Machine-learning estimates, not calculations

| Formula | Method | Ideal work of separation (W_sep) [J m⁻²] |
|---|---|---|
| NiS(11-20) (R3m) with a Ni(110) (Fm-3m) overlayer | surrogate r²SCAN+rVV10 | 2.97 |